Estimates, from a fitted model

# ML-estimated bulk modulus [GPa]; ML-estimated melting point [K]; ML-estimated total thermal conductivity [W/(cm K)]
Fe4Mg3As6O24 = 90, 1300, 0.0452
NaAl [Fd-3m, no. 227] = 34.1, 800, 0.163
Sr0.02Sm0.98 [P63/mmc, no. 194] = 36.2, 1300, 0.072
ZnH2 (zinc hydride) [I4/mmm, no. 139] = 27.4, 430, 0.054
Mn2.43Fe0.47Ca0.12Al1.98Si1.5Pt1.5O12 = 175, 1600, 0.0383
YbRu4Sb12 = 100, 1400, 0.0196
V3PPt2 = 232, 1700, 0.0354
SrFO2 [Pmn21, no. 31] = 64, 1200, 0.0186
PPt5S = 200, 1400, 0.123
Ca2TiGe4PbO13 = 104, 1400, 0.0137
Ca2CoReO6 = 171, 1600, 0.0292
Ca0.99Ga0.01S = 64, 2700, 0.134
Fe0.97Ni0.03 = 156, 1700, 0.68
La2N3 = 104, 1700, 0.0309
MnSi2 (manganese disilicide) = 152, 1500, 0.103
AgZnNbO4 = 121, 1300, 0.0121
La2GePd2 = 77, 1400, 0.079
Ba3MoO6 = 92, 1900, 0.0127
MgSe2 = 58, 1200, 0.0287
Al0.712Sn0.178Ga2 = 64, 540, 0.452
Er2Si1.95Ge0.05O7 = 161, 2100, 0.0406
Y2ZnSe4 = 62, 1700, 0.0214
Na2CrCdF7 = 56, 1100, 0.0166
CeGe3B = 93, 1400, 0.141
Zr0.6Cr0.4Mo2 = 214, 2300, 0.333
Ca3Co2Se6 [R-3c, no. 167] = 52, 1300, 0.0117
Fe(BrO3)2 = 27.5, 590, 0.0283
AlHSe2 = 26.5, 770, 0.0403
Sr3N [P63/mcm, no. 193] = 21.8, 1000, 0.290
GaNiO2 = 188, 1800, 0.51
Ba2ZrMnO6 [Fm-3m, no. 225] = 155, 2400, 0.0426
KDySi2H2SO9 = 54, 1100, 0.0154